Approximate values from a learned model for known or invented materials

CaBeB2O5 (C2) by ML-DFT-HSE06 → ε_∞ 2.8
Sr2PdF6 (Cmce) by ML-DFT-HSE06 → ε_∞ 2.3
Sr2Si2B4TeO15 (P3m1) by ML-DFT-r2SCAN → ε_∞ 3.0
KRbMgSiTe4 (I-4) by ML-DFT-r2SCAN → r2SCAN electronic dielectric constant 5.2
disodium disilicate (P21/c) by ML-DFT-HSE06 → ε_∞ 2.3
CaCdI2Br2 (R-3m) by ML-DFT-HSE06 → ε_∞ 3.7
Ca10Al6Si13N30 (P1) by ML-DFT-r2SCAN → r2SCAN electronic dielectric constant 4.4
CuAgP4S7 (P1) by ML-DFT-HSE06 → ε_∞ 6.6